# ML estimates for real and hypothetical materials (not first-principles results)

We ran ML-r2SCAN+rVV10 with HSE06 band edges on cubic Mg3NF3(100) covered by fcc Au(110) (remark: this method failed a lab check) and found that its ΦBn is 2.96 eV.

We ran ML-r2SCAN+rVV10 with HSE06 band edges on rhombohedral Sb2Te3(0001) covered by hexagonal ScTe(10-13) (remark: this method failed a lab check) and found that its ΦBn is -0.30 eV.

We ran ML-r2SCAN+rVV10 with HSE06 band edges on Fm-3m Cu(100) on R-3m B6P(10-11) (remark: this method failed a lab check) and found that its ΦBn is 1.62 eV.

When rock-salt KI(110) covered by monoclinic Ni3Sn4(001) is calculated with ML-r2SCAN+rVV10 with HSE06 band edges (remark: this method failed a lab check), the ΦBn is 2.17 eV.

We ran ML-r2SCAN+rVV10 with HSE06 band edges on R-3m Ti8C5(0001) on Pnma MoO3(100) (remark: this method failed a lab check) and found that its ΦBn is 0.18 eV.

We ran ML-r2SCAN+rVV10 with HSE06 band edges on tetragonal PtS(101) covered by hexagonal Ru(10-10) (remark: this method failed a lab check) and found that its ΦBn is 0.77 eV.

When L-Mg2NF(101) covered by antiperovskite Ti3AlN(100) is calculated with ML-r2SCAN+rVV10 with HSE06 band edges (remark: this method failed a lab check), the ΦBn is 1.03 eV.

We ran ML-r2SCAN+rVV10 with HSE06 band edges on columbite CaNb2O6(010) covered by cubic LaPd3(111), lattice match 2 (remark: this method failed a lab check) and found that its ΦBn is 1.01 eV.

When triclinic HfZrO4(101) [baddeleyite (-101)] covered by hexagonal Hf(10-10) is calculated with ML-r2SCAN+rVV10 with HSE06 band edges (remark: this method failed a lab check), the ΦBn is 0.83 eV.

We ran ML-r2SCAN+rVV10 with HSE06 band edges on Pnma Ir3Si4(100) on Fm-3m LiBr(100) (remark: this method failed a lab check) and found that its ΦBn is 2.91 eV.

When P-3m1 HfTe2(0001) on F-43m AlP(110) is calculated with ML-r2SCAN+rVV10 with HSE06 band edges (remark: this method failed a lab check), the ΦBn is 0.91 eV.

We ran ML-r2SCAN+rVV10 with HSE06 band edges on cubic BP(110) covered by rhombohedral Ni3Se2(10-11) (remark: this method failed a lab check) and found that its ΦBn is 1.19 eV.

We ran ML-r2SCAN+rVV10 with HSE06 band edges on cubic BP(110) covered by bcc Mo(100) (remark: this method failed a lab check) and found that its ΦBn is 1.25 eV.

When P4/mmm MnPd(001) on P21/c SrNb2O6(010) is calculated with ML-r2SCAN+rVV10 with HSE06 band edges (remark: this method failed a lab check), the ΦBn is 0.33 eV.

When cubic CdSe(110) covered by D03 Fe3Al(110) is calculated with ML-r2SCAN+rVV10 with HSE06 band edges (remark: this method failed a lab check), the ΦBn is -0.43 eV.

When rhombohedral CaSnF6(01-12) covered by cubic LaPd3(110) is calculated with ML-r2SCAN+rVV10 with HSE06 band edges (remark: this method failed a lab check), the ΦBn is 0.76 eV.

When cubic HfO2(111) covered by tetragonal Ti5Te4(100) is calculated with ML-r2SCAN+rVV10 with HSE06 band edges (remark: this method failed a lab check), the ΦBn is 0.80 eV.

When P-3m1 Co2AlSi2(11-20) on F-43m InSb(110) is calculated with ML-r2SCAN+rVV10 with HSE06 band edges (remark: this method failed a lab check), the ΦBn is -0.31 eV.

When tetragonal CaO2(001) covered by trigonal HfTe2(0001) is calculated with ML-r2SCAN+rVV10 with HSE06 band edges (remark: this method failed a lab check), the ΦBn is 3.46 eV.

We ran ML-r2SCAN+rVV10 with HSE06 band edges on tetragonal CaHCl(001) covered by hexagonal Mg(0001) (remark: this method failed a lab check) and found that its ΦBn is 1.44 eV.

When α-BaCu2S2(001) covered by cubic ScPt3(110) is calculated with ML-r2SCAN+rVV10 with HSE06 band edges (remark: this method failed a lab check), the ΦBn is 1.46 eV.

When cubic ZnSe(110) covered by hexagonal LaCu2(0001) is calculated with ML-r2SCAN+rVV10 with HSE06 band edges (remark: this method failed a lab check), the ΦBn is 0.61 eV.

We ran ML-r2SCAN+rVV10 with HSE06 band edges on rhombohedral CuGaO2(01-12) covered by bcc Na(100) (remark: this method failed a lab check) and found that its ΦBn is 0.25 eV.

We ran ML-r2SCAN+rVV10 with HSE06 band edges on Fd-3m YRh2(110) on P63/mmc InGaO3(10-10) (remark: this method failed a lab check) and found that its ΦBn is 0.12 eV.